{"compound": "Bi2CoTaC6O6", "space_group": "#14", "method": "ML-r2SCAN+rVV10", "hole effective mass mp* [m₀]": 1.68}